Neural-network predictions for materials that may not exist:

an ML model of the study of adsorption in HSE06+D4 (starting from r²SCAN+rVV10's structures) run on Hf2Mo2Al3(100) surface (space group I4_122, No. 98) finished: E_ads of CO (HSE06+D4) = -2.77 eV
ML-RPBE run on TcMgCuGe2(112) surface (space group Pmma, No. 51) finished: RPBE-calculated nitrogen adsorption energy ΔE_N* = -0.07 eV
an ML model of the study of adsorption in HSE06 (starting from r²SCAN+rVV10's structures) run on Mg6ZrO8(331) surface (space group Fm-3m, No. 225) finished: DFT-HSE06 adsorption energy of atomic sulfur = -0.49 eV
an ML model of the study of adsorption in HSE06+D4 (starting from r²SCAN's structures) run on Na4Sc3CrO8(11-20) surface (space group R-3m, No. 166) finished: energy change on hydrogen adsorption using the HSE06 hybrid functional with Grimme's D4 dispersion = -0.01 eV
ML-r2SCAN run on CaPdCu(130) surface (space group Cmcm, No. 63) finished: adsorption energy E_ads of H at the r2SCAN level = -0.48 eV
an ML model of the study of adsorption in HSE06 (starting from r²SCAN's structures) run on Zr7ScMn4Si8(01-12) surface (space group R-3m, No. 166) finished: DFT-HSE06 adsorption energy of atomic hydrogen = -1.14 eV
ML-r2SCAN run on Pd2Sb(10-10) surface (space group P-3m1, No. 164) finished: OH adsorption energy (r2SCAN) = 0.53 eV
ML-RPBE run on Sc5FeSb2(100) surface (space group I4/mcm, No. 140) finished: RPBE-calculated hydrogen adsorption energy ΔE_H* = -0.86 eV
an ML model of the study of adsorption in HSE06+D4 (starting from r²SCAN's structures) run on Zr2ZnN(10-10) surface (space group P6_3/mmc, No. 194) finished: energy change on hydrogen adsorption using the HSE06 hybrid functional with Grimme's D4 dispersion = -1.08 eV
ML-RPBE run on Mn3N2 (trimanganese dinitride) (space group Pnma, No. 62), (010) surface finished: RPBE-calculated oxygen adsorption energy ΔE_O* = -0.26 eV
ML-RPBE run on VAs (vanadium monoarsenide) (space group I4_1md, No. 109), (110) surface finished: RPBE-calculated adsorption energy E_ads for CO = -1.23 eV
ML-RPBE run on Ti2Ni5Ir (space group Pbam), (110) surface finished: RPBE-calculated chlorine adsorption energy ΔE_Cl* = -1.82 eV